an ML model of a dielectric-dependent hybrid + spin-orbit coupling gives the β-Al₁.₅Ga₀.₅O₃/β-Al₁.₂₅Ga₀.₇₅O₃ heterojunction, (001) orientation, at the in-plane lattice constant of β-Al₀.₂₅In₀.₂₅Ga₁.₅O₃ (remark: this method failed a lab check) a ΔE_c (β-Al₁.₂₅Ga₀.₇₅O₃ relative to β-Al₁.₅Ga₀.₅O₃) of -0.18 eV.
ML-DFT (r2SCAN) predicts that a dilute Mn solute in Pd (I4/mmm) has an impurity solution energy relative to its pure element of -1.71 eV.